Estimated by a model fitted to DFT

alpha-quartz SiO₂ (No. 154), zirconium-zinc pair (Zr_Si–Zn_Si)
functional: ML-HSE
E_bind (positive if bound) for (Zn_Si–Zr_Si)′′ from Zn_Si′′ + Zr_Si×: 0.04 eV

monoclinic ZrO2 (P21/c), interstitial C next to interstitial O
functional: estimated HSE
E_bind (positive if bound) for (Cᵢ–Oᵢ)× from Cᵢ•• + Oᵢ′′: 1.9 eV

wurtzite GaN (P63mc), interstitial Be next to interstitial K
functional: surrogate HSE
E_bind (positive if bound) for Fermi level at the conduction band minimum: -0.11 eV

monoclinic HfO2 (P21/c), Se on O's site next to Ta on Hf's site
functional: ML-HSE
E_bind (positive if bound) for (Se_O–Ta_Hf)× from Se_O× + Ta_Hf×: 0.4 eV

4H-SiC (P63mc), Na on C's site next to P on C's site
functional: estimated HSE
E_bind (positive if bound) for (Na_C–P_C)× from Na_C′ + P_C•: 0.71 eV